# Surrogate-model predictions for materials that may not exist (not simulated directly)

| crystal | space group | system | method | remark | result |
|---|---|---|---|---|---|
| InGaAs (43.75% In)/HgZnS (56.25% Hg) heterojunction, pseudomorphic on GaAs(110) | - | - | ML-HSE06 + spin-orbit coupling | this method failed a lab check | CBO (Hg0.5625Zn0.4375S − In0.4375Ga0.5625As) -0.52 eV |
| amorphous Si0.54Ge0.22Zn0.16Ti0.08O1.84 | - | - | ML-r2SCAN meta-GGA | a learned potential made the glass | static relative permittivity εr 5.75 |
| cubic Rb2Se(110)/orthorhombic ZrGeTe4(010) | - | - | ML-r²SCAN+rVV10 | this method failed a lab check | interface separation energy 0.37 J/m^2 |
| monoclinic AlBr2Cl | P21 | - | ML-r²SCAN+rVV10 | - | formation energy from the elements -1.43 eV atom⁻¹ |
| triclinic Sn2O3S | P-1 | (-111) face, from the bulk band edges | ML-HSE06 hybrid DFT | - | valence band maximum below the vacuum level 7.45 eV |
| Cu | Fm-3m | dilute Ge solute | ML-r2SCAN meta-GGA | - | enthalpy of dissolution of the solute from its elemental form 0.05 eV |
| Ir(100)/1L-phosphorene contact | - | - | ML-r²SCAN+rVV10 | - | unrelaxed W_sep 4.62 J/m^2 |
| interface between CoSn2 and 3C-SiC(110) | - | - | ML-r2SCAN meta-GGA | - | interfacial energy σ 2.05 J/m^2 |
| tetragonal ordered Cd0.75Zn0.25Te | I-42m | arsenic-for-tellurium substitution | an ML model of the study of a defect (r²SCAN+rVV10, against HSE06's band edges) | further charges may be stable | defect formation energy for a midgap Fermi level, minimized over the allowed atomic chemical potentials 0.40 eV |
| W3Zr/HfO2, interfacial oxygen 4.5 nm⁻² | - | - | ML-r2SCAN meta-GGA | a learned potential made the glass; this method failed a lab check | effective workfunction Φ_eff 3.89 eV |
| Zn0.0625Mg0.9375S0.6875Se0.3125/GaAs heterojunction, pseudomorphic on Ge(110) | - | - | ML-HSE06 + spin-orbit coupling | this method failed a lab check | CBO (GaAs − Zn0.0625Mg0.9375S0.6875Se0.3125) -0.43 eV |
| ZrGa6FeGeAs2 | P4/nmm | - | ML-r2SCAN meta-GGA | - | room-temperature resistivity 56 uOhm cm |